Machine-learning estimates, not calculations

| crystal | symmetry | system | functional | remark | result |
|---|---|---|---|---|---|
| cubic GaAs | - | Ca on the Ga site next to a Zn atom occupying a Ga site | estimated HSE06 | shallow levels aren't counted | position of the -1/-2 level above the VBM 0.29 eV |
| Hf0.5Zr0.5O2 in hafnia's polar orthorhombic form, with Hf and Zr in alternate (001) planes | - | Al on the Zr sublattice immediately neighbouring Ge at a site normally held by Zr | surrogate HSE06 | - | binding energy with pair and constituents neutral 0.4 eV |
| β-Ga2O3 | - | complex of the Zn_Ga substitutional defect and interstitial Cu at nearest-neighbour separation | estimated HSE06 | - | binding energy (positive if they attract) (Fermi level at the conduction band's bottom) 0.72 eV |
| TiN | - | Nb_N–V_N complex, rock-salt | ML-estimated r2SCAN | - | kinetic barrier to long-range diffusion 3.79 eV |
| α-SnO | P4/nmm | Ga_Sn substitutional defect with the Ti_Sn substitutional defect as its nearest neighbour | ML-estimated HSE06 | shallow levels aren't counted | ε(0/-1) referenced to the valence band edge 0.23 eV |
| c-Si | - | Ge_Si-Ni_i complex | surrogate HSE06 | - | complex binding energy with E_F at the valence band's top -0.07 eV |
| bulk hexagonal BN | - | Cu(i)(-1) | ML-predicted HSE06 | - | rate-limiting migration barrier 0.15 eV |
| m-ZrO2 | - | W_Zr substitution beside Mg at a Zr site | ML-HSE06 | shallow levels aren't counted | 0/-1 charge-state transition energy above the VBM 3.4 eV |
| bixbyite In2O3 | - | nearest-neighbour pair of the Co interstitial and an interstitial C atom | estimated HSE06 | - | energy gain upon C_i(+2) + Co_i(+1) → C_i–Co_i(+3) -0.42 eV |
| hafnon, HfSiO4 | - | substitutional Ti on the Si sublattice beside Mg at a Hf site | ML-HSE06 | - | binding energy (attraction positive) for Mg_Hf(+1) + Ti_Si(0) → Mg_Hf–Ti_Si(+1) 0.51 eV |
| 4H-SiC | - | Cl_C substitutional defect immediately neighbouring Zn substituting for C | surrogate HSE06 | - | charge-conserving binding energy for Cl_C(+2) + Zn_C(-2) → Cl_C–Zn_C(0) 2.02 eV |
| SiGe, ordered as zinc blende (the real alloy is random) | - | Pt_Si substitutional defect next to the Ga-on-Ge substitution | ML-estimated HSE06 | shallow levels aren't counted | ε(-1/-2) referenced to the valence band edge 0.99 eV |
| anatase TiO2 | I41/amd | yttrium replacing a titanium atom beside copper replacing a titanium atom | ML-estimated HSE06 | - | binding energy (positive if they attract) (Cu_Ti(0) + Y_Ti(-1) → Cu_Ti–Y_Ti(-1)) 0.56 eV |
| ZnO | P63mc | vacancy-mediated Y diffusion, wurtzite, on Zn's site, paired with a vacancy of Zn, charge -1 | ML-estimated r2SCAN | - | activation energy for migration 1.28 eV |
| α-quartz SiO2 | P3221 | Br_O-F_O pair | ML-HSE06 | - | energy released by the reaction Br_O(+1) + F_O(+1) → Br_O–F_O(+2) -0.47 eV |
| monoclinic HfO2 | P21/c | Se in place of one O atom paired with an extra, interstitial Cu atom | ML-HSE06 | shallow levels aren't counted | ε(+1/-1) measured down from the conduction band edge 0.96 eV |
| wurtzite AlN | - | chlorine on the nitrogen site next to interstitial hydrogen | ML-predicted HSE06 | - | binding energy of the pair in charge state +1 1.74 eV |
| rhombohedral perovskite LaAlO3 | - | B on Al's site next to Si on Al's site | ML-estimated HSE06 | - | equilibrium binding energy at mid-gap 0.18 eV |
| orthorhombic Si2N2O | - | Cl_N with a neighbouring V_N carrying total charge +3 | surrogate r2SCAN | - | migration barrier 4.37 eV |
| hexagonal La2O3 | P-3m1 | Cl on O's site next to Y on La's site | ML-HSE06 | - | binding energy of the neutral pair 0.4 eV |
| tetragonal SrTiO3 | - | substitutional As on the Sr sublattice paired with Fe replacing a Ti atom | ML-predicted HSE06 | shallow levels aren't counted | thermodynamic -2/-3 level above the valence band 3.06 eV |
| cubic Sc2O3 | - | vacancy of O next to interstitial Be | surrogate HSE06 | shallow levels aren't counted | ε(-1/-2) − E_V 5.55 eV |
| zinc-blende InP | - | 0 state of interstitial Pt | surrogate r2SCAN | - | hopping barrier for long-range diffusion 0.75 eV |
| theta-Al2O3 | C2/m | nearest-neighbour pair of one K atom in place of a host Al atom and substitutional Si on the O site | ML-predicted HSE06 | - | binding energy of the complex formed via K_Al(-1) + Si_O(+4) → K_Al–Si_O(+3) 5.73 eV |